# Estimates from a network trained on simulations for possibly hypothetical materials (not first-principles results)

When a neutral O vacancy in H2ZrMoO6 in R3 (O-rich) is calculated with ML-HSE06 hybrid DFT, the E<sub>f</sub> is 3.6 eV.